Surrogate-model predictions

crystal	method	remark	work of separation [J/m²]
film of P-3m1 Ta2C(01-11) on Pnma IrSi(011)	ML-estimated r2SCAN+rVV10	-	3.62
R-3c Al2O3(0001) on P-3m1 BaMg2Bi2(0001)	ML-estimated r2SCAN+rVV10	-	1.95
film of I4/mcm Hf2Ge(101) on R-3c Ti2O3(11-20)	ML-estimated r2SCAN+rVV10	-	2.24
Pt3Sn(111) on WO3(001) (monoclinic tungsten trioxide structure)	ML-estimated r2SCAN+rVV10	this method failed a lab check: a work of adhesion's change between two substrates	0.67
film of Fm-3m Co(100) on Pm-3m SrTiO3(110)	ML-estimated r2SCAN+rVV10	this method failed a lab check: work of separation	1.3
Sr(111) on CaTiO3(001) (orthorhombic perovskite structure)	ML-estimated r2SCAN+rVV10	this method failed a lab check: a work of adhesion's change between two substrates	1.04
film of R-3m Y2C(10-14) on R-3c LaAlO3(01-12)	ML-estimated r2SCAN+rVV10	this method failed a lab check: work of separation	1.52
film of Pnma Ni2Si(001) on P42/nmc HfO2(100)	ML-estimated r2SCAN+rVV10	this method failed a lab check: work of separation	2.47
Pn-3m Cu2O(110) on I-42m Cu2CdSiTe4(110)	ML-estimated r2SCAN+rVV10	-	1.22
film of P63/mmc Ti2AlN(0001) on P-31m Ta2N(10-10)	ML-estimated r2SCAN+rVV10	-	4.45
Pm-3m Sc3InN(100) on P-3m1 Sb2Te(0001)	ML-estimated r2SCAN+rVV10	-	2.36
P63/mcm Ta5N6(0001) on Cmcm HfSi2(010)	ML-estimated r2SCAN+rVV10	-	3.1